Rough figures, taken from calculations and perturbed at random

When the nearest-neighbour configuration of substitutional Y on the Hf site and the Al-on-Hf substitution in monoclinic HfO2 is calculated with approximate HSE06, the equilibrium binding energy at mid-gap is 0.03 eV.

When vanadium substituting for Si complexed with a missing C atom in 4H-CSi is calculated with approximate HSE06 hybrid DFT, the binding energy ((vanadium_Si-V_C)^{-} from vanadium_Si^{-} + V_C^{0}, positive means attraction) is 2.65 eV.

When the nearest-neighbour pair of a single P atom replacing Si and an interstitial O atom in diamond cubic Si (Fd-3m) is calculated with approximate HSE06, the binding energy evaluated at the valence band's top is 0.01 eV.

When the In_Ga-Ga_i complex in monoclinic Ga2O3 is calculated with approximate HSE06, the neutral binding energy is 0.38 eV.